Values estimated by a neural network for known or invented materials (not simulated directly).

- a-Al₂O₃ covered by crystalline IrTa, with 4.5 interfacial O atoms per nm²: ML-DFT (r2SCAN) (remark: a learned potential made the glass) unrelaxed work of separation 2.82 J/m²
- GaFeO3 [Pna21], N on O's site: ML-r2SCAN with HSE06 band edges (remark: further charges may be stable) transition level above valence band (0/-1) 1.52 eV
- amorphous Hf28Nb26Zr26Cu20 oxide: ML-DFT (r2SCAN) (remark: a learned potential made the glass) static dielectric constant 21.2
- (110) cubic RhGa surface [Pm-3m]: an ML model of the study of adsorption in HSE06 (starting from r2SCAN+rVV10's structures) adsorption energy of CO by HSE06 -1.55 eV
- hexagonal Dy₂Co₁₂P₇ [P-6]: ML-DFT (r2SCAN) energy of formation -0.75 eV per atom
- CaMgGa [P-62m], (10-10) surface: ML-DFT (r2SCAN) surface energy 0.90 J/m²
- amorphous Si68Ta22Y10 oxynitride with 25% N: ML-DFT (r2SCAN) (remark: a learned potential made the glass) estimated gap with tail states 2.76 eV
- CdTe/Cd0.875Mg0.125Te on Hg0.1875Zn0.25Cd0.4375Mg0.125Te(001): ML-HSE06 with spin–orbit coupling (remark: this method failed a lab check) hole barrier from the first layer into the second 0.09 eV
- cubic Hf₃GeO₈ [P-43m]: ML-DFT (r2SCAN) electronic permittivity 4.60
- tetragonal SrNaPtSiGe₄ [I4/mcm]: ML-hybrid DFT (HSE06) estimated band gap 0.00 eV
- trigonal TlPt₂S₃ [P-3m1]: ML-DFT (r2SCAN) (remark: without LO-TO splitting) top optical phonon 358 cm⁻¹
- orthorhombic Ba₂YAmO₅ [Pbam]: ML-DFT (r2SCAN) (remark: without LO-TO splitting) top optical phonon 577 cm⁻¹
- ZnS₀.₁₈₇₅Te₀.₈₁₂₅/AlAs₀.₁₂₅P₀.₂₅Sb₀.₆₂₅ heterojunction on a (001) InP substrate: ML-HSE06 with spin–orbit coupling (remark: this method failed a lab check) hole barrier from the first layer into the second -0.23 eV
- tetragonal VPd₂Au [I4/mmm]: ML-DFT (r2SCAN) shear modulus 67 GPa
- Ir(111) on top of AlF₃(11−20): ML-r2SCAN+rVV10 with HSE06 band edges electron barrier 2.34 eV
- cubic ordered In₀.₂₅Al₀.₇₅Sb [P-43m], native aluminum interstitial: ML-hybrid DFT (HSE06) (remark: further charges may be stable) transition level above valence band (+1/0) 1.52 eV
- non-crystalline Al-Si-Sr-O (cation ratio Al:Si:Sr = 48:29:23): an ML model of a learned potential density 3.08 g/cm³
- tetragonal ordered ZnSn₀.₅Ge₀.₅P₂ [I-4]: ML-r2SCAN+rVV10 hole mass 0.43 m_e
- orthorhombic Li₃Cu₃AuBi₂ [Cmc2₁]: ML-DFT (r2SCAN) energy of formation -0.23 eV per atom
- RhPb₂/6H-SiC(000-1) interface: ML-DFT (r2SCAN) interface energy 1.06 J/m²
- KBaCaYTe4 [C2], Ca vacancy: ML-hybrid DFT (HSE06) (remark: further charges may be stable) transition level above valence band (0/-1) 0.34 eV
- monoclinic Cu₃ZnAlSnO₆ [C2], oxygen-site nitrogen, in the growth that favours it most: ML-r2SCAN with HSE06 band edges (remark: further charges may be stable) formation energy with Fermi level in mid gap 3.19 eV
- TaMoN/AlN(10-10) interface: ML-r2SCAN with HSE06 band edges (remark: this method failed a lab check) electron barrier 2.66 eV
- (001) tetragonal Y₃Pd₂ surface [P4/mbm]: ML-DFT (r2SCAN) work function 3.11 eV